Machine-learning estimates, not calculations

When CoAl(110) on MoN-ended MoN(11−20) (δ-MoN structure) is calculated with ML-predicted r2SCAN+rVV10 (remark: this method has passed no lab check, and failed one on pairs that react), the work of separation (WoS) is 3.28 J/m2.

When Sr2Nb5O9 (001) grown on Ru4Si3 (001) is calculated with ML-predicted r2SCAN+rVV10, the work of interfacial separation is 1.96 J/m2.

We ran ML-predicted r2SCAN+rVV10 on the La (001)/CeO2 (110) interface (remark: this method failed a lab check: a work of adhesion's change between two substrates) and found that its work of separation (WoS) is 2.33 J/m2.

We ran ML-predicted r2SCAN+rVV10 on Au (111) grown on FeSe2 (010) (remark: this method failed a lab check: work of separation) and found that its work of interfacial separation is 1.07 J/m2.

We ran ML-predicted r2SCAN+rVV10 on Pm-3m NbIr3(110) on Fm-3m Rb2S(110) (remark: this method failed a lab check: work of separation) and found that its work of interfacial separation is 1.52 J/m2.

When Bi2Ru2O7 (100) grown on MgSc2S4 (100) is calculated with ML-predicted r2SCAN+rVV10 (remark: this method failed a lab check: work of separation), the work of interfacial separation is 1.09 J/m2.

When LaRh2 (111) grown on W2C (010) is calculated with ML-predicted r2SCAN+rVV10, the work of interfacial separation is 3.78 J/m2.

When KMgH3 (110) grown on CuScO2 (11-20) is calculated with ML-predicted r2SCAN+rVV10, the work of interfacial separation is 1.16 J/m2.

When LuRh2 (111) grown on Tc (10-11) is calculated with ML-predicted r2SCAN+rVV10, the work of interfacial separation is 4.95 J/m2.

We ran ML-predicted r2SCAN+rVV10 on Hf5Al3N (10-10) grown on MgAu (110) and found that its work of interfacial separation is 2.74 J/m2.

We ran ML-predicted r2SCAN+rVV10 on BaMg2Bi2 (0001) grown on NbFeSb (110) and found that its work of interfacial separation is 1.46 J/m2.

When Re (10-10) grown on Bi2SiO5 (110) is calculated with ML-predicted r2SCAN+rVV10 (remark: this method failed a lab check: work of separation), the work of interfacial separation is 1.97 J/m2.

We ran ML-predicted r2SCAN+rVV10 on I-42m Cu2CdGeTe4(110) on R-3m Sb2Te3(0001) and found that its work of interfacial separation is 0.3 J/m2.

When NbRu (111) grown on Nb5B6 (010) is calculated with ML-predicted r2SCAN+rVV10, the work of interfacial separation is 5.14 J/m2.

When the Pd (111)/Ti2N (101) interface is calculated with ML-predicted r2SCAN+rVV10 (remark: this method has passed no lab check, and failed one on pairs that react), the work of separation (WoS) is 4.1 J/m2.

We ran ML-predicted r2SCAN+rVV10 on Ta2C (0001) grown on Os (10-10) and found that its work of interfacial separation is 6.6 J/m2.

We ran ML-predicted r2SCAN+rVV10 on Hf3Te2 (001) grown on BaO2 (110) (remark: this method failed a lab check: work of separation) and found that its work of interfacial separation is 0.33 J/m2.

We ran ML-predicted r2SCAN+rVV10 on Ni3C (01-12) grown on CdZnTe2 (100) [zincblende (110)] (remark: this method failed a lab check: work of separation) and found that its work of interfacial separation is 1.83 J/m2.

When Na (100) grown on monoclinic Ga2O3 (100) is calculated with ML-predicted r2SCAN+rVV10 (remark: this method failed a lab check: work of separation), the work of interfacial separation is 0.72 J/m2.

When CuAl (11-2) grown on CuTe (001) is calculated with ML-predicted r2SCAN+rVV10, the work of interfacial separation is 0.73 J/m2.

When Pm-3m TaIr3(110) on Pnma SrHfO3(010) is calculated with ML-predicted r2SCAN+rVV10 (remark: this method failed a lab check: work of separation), the work of interfacial separation is 2.61 J/m2.

We ran ML-predicted r2SCAN+rVV10 on Fd-3m LaMg2(111) on R-3m Ba3Nb2O8(0001) (remark: this method failed a lab check: work of separation) and found that its work of interfacial separation is 1.02 J/m2.

We ran ML-predicted r2SCAN+rVV10 on Mo3Ge (100) grown on tetragonal MoO2 (001) and found that its work of interfacial separation is 3.31 J/m2.

We ran ML-predicted r2SCAN+rVV10 on CaZnF4 (112) grown on Ag2BaSnS4 (001) and found that its work of interfacial separation is 0.68 J/m2.

We ran ML-predicted r2SCAN+rVV10 on Lu (10-10) grown on TaP (103) and found that its work of interfacial separation is 3.58 J/m2.

When W2B (101) grown on CuAu (001) is calculated with ML-predicted r2SCAN+rVV10, the work of interfacial separation is 4.6 J/m2.

We ran ML-predicted r2SCAN+rVV10 on I4/m Ti5Se4(100) on Pm-3m FeCo(110) and found that its work of interfacial separation is 2.31 J/m2.

When LuIr2 (111) grown on Ta3B2 (111) is calculated with ML-predicted r2SCAN+rVV10, the work of interfacial separation is 5.4 J/m2.

We ran ML-predicted r2SCAN+rVV10 on Fm-3m LiI(110) on I-42d CdSnP2(101) and found that its work of interfacial separation is 0.43 J/m2.

When TiSi (110) grown on Sc4C3 (110) is calculated with ML-predicted r2SCAN+rVV10 (remark: this method failed a lab check: work of separation), the work of interfacial separation is 2.67 J/m2.

When Cu (100) grown on ScPtSb (100) is calculated with ML-predicted r2SCAN+rVV10 (remark: this method failed a lab check: work of separation), the work of interfacial separation is 2.1 J/m2.

We ran ML-predicted r2SCAN+rVV10 on I4/m Ti4O5(101) on I4/mcm Ta2Si(211) and found that its work of interfacial separation is 3.74 J/m2.